The accepted ML-estimated fundamental gap of Ti2Ho2La4Te2O19 is 3.38 eV.

The ML-estimated band gap of Zn0.9Co0.1S is of order 3.46 eV.

Bear in mind that GdNaSe2 has an ML-estimated band gap of 4.07 eV.

The ML-estimated band gap energy of CsSm5Tl3Ag3Se11 is of order 1.7 eV.

Just to confirm, the room-temperature ML-estimated fundamental band gap of Sr3Bi2SeO9 is 2.63 electronvolts.

> what's the room-temperature ML-estimated energy gap of Ca0.8Cd0.2Se?
3.10 eV

NiYb3CsSbAs3 -> ML-estimated band gap: 0.84 electron volts

This thesis concerns Ag2CdSnSe2.85Te0.15S, which has an ML-estimated energy gap of 1.1 eV.

In what follows, the ML-estimated band gap of monoclinic SnAl4Se7 (Pc, no. 7) is taken as 3.25 eV.

In contrast, Al2ZnPdSe5 has an ML-estimated band gap E_g of 1.8 electron-volts.

In Zn0.17Cd0.83Se the ML-estimated forbidden gap is 1.64 electronvolts at room temperature.

Note that the room-temperature ML-estimated band gap of TbAgCdAs2 is 1.05 eV.